ML estimates (not first-principles results).

[ML-r²SCAN] LaTaCuSi (space group P-1): bulk modulus B_0 = 100 GPa
[ML-r²SCAN] RuSiU (space group P4mm): bulk modulus B_0 = 132 GPa